Values estimated by a neural network for real and hypothetical materials:

- CaB2S4 (Cccm, #66): ML-r2SCAN meta-GGA vibrational free energy F_vib at T = 50 K 65.9 meV per atom
- K3Sc(BO3)2 (Pnnm, #58): ML-r2SCAN meta-GGA vibrational free energy F_vib at T = 50 K 80.4 meV per atom
- Ni4Ge5Te3 (P-1, #2): ML-r²SCAN+rVV10 vibrational free energy F_vib at T = 50 K 29.6 meV per atom
- CuSc (C2/m, #12): ML-r2SCAN meta-GGA vibrational free energy F_vib at T = 50 K 29.3 meV per atom
- Cs4MgP2 (R-3m, #166): ML-r²SCAN+rVV10 vibrational free energy F_vib at T = 50 K 18.0 meV per atom
- Sr6UO8 (Fm-3m, #225): ML-r²SCAN+U vibrational free energy F_vib at T = 50 K 43.0 meV per atom
- K3NbO4 (P-1): ML-r²SCAN+rVV10 vibrational free energy F_vib at T = 50 K 50.6 meV per atom
- BaMgTl4Si2Te8 (P3m1): ML-r²SCAN+rVV10 vibrational free energy F_vib at T = 50 K 17.1 meV per atom
- BeIn2SiAs4 (I-42m, #121): ML-r²SCAN+rVV10 vibrational free energy F_vib at T = 50 K 39.6 meV per atom
- SrNd2PtO6 (P21/c): ML-r2SCAN meta-GGA vibrational free energy F_vib at T = 50 K 56.9 meV per atom
- NiRuVO6 (P-31c, #163): ML-r²SCAN+U vibrational free energy F_vib at T = 50 K 71.7 meV per atom
- HfNiP (Pnma): ML-r2SCAN meta-GGA vibrational free energy F_vib at T = 50 K 38.8 meV per atom
- Mg5P8 (C2/m, #12): ML-r2SCAN meta-GGA vibrational free energy F_vib at T = 50 K 48.9 meV per atom
- BaNi2Rh(PO4)3 (Imma): ML-r²SCAN+U vibrational free energy F_vib at T = 50 K 87.7 meV per atom
- Zn3GaCr8Se16 (R3m): ML-r2SCAN meta-GGA vibrational free energy F_vib at T = 50 K 32.3 meV per atom
- Mn3Zn16Fe2Pt3 (P-31c, #163): ML-r2SCAN meta-GGA vibrational free energy F_vib at T = 50 K 26.7 meV per atom